Approximate values from a learned model for known or invented materials (not first-principles results):

ML-r²SCAN+rVV10 run on PrS2Se (Cmcm) finished: speed of sound (longitudinal) = 4.4 km s⁻¹
ML-r2SCAN meta-GGA run on Sr6Mg23Bi (Fm-3m) finished: elastic stiffness C12 = 21 GPa
ML-r2SCAN meta-GGA run on ZrTa4Co4Ge7 (I-42m) finished: electronic density of states at the Fermi level N(EF) = 0.43 per eV per atom
ML-r2SCAN meta-GGA run on BaCrIrO6 (P-31c) finished: energy separation to the next valence band of the same spin = 0.01 eV
ML-r²SCAN+rVV10 with HSE06 band edges run on Sb2Se3(100) on top of cubic CsPbBr3(100) finished: conduction band offset ΔEc (positive if lower in CsPbBr3) = -0.4 eV
ML-r²SCAN+rVV10 run on NbAs2(001)/Au(111) interface finished: contact potential difference Φ(NbAs2) − Φ(Au) = -1.3 eV
ML-r²SCAN+rVV10 run on LaInO3(010) covered by Cd(0001) (remark: this method failed a lab check) finished: wetting angle = 0 deg
ML-r2SCAN meta-GGA run on MgIr (R-3m) finished: reflectance at a wavelength of 550 nm = 56 %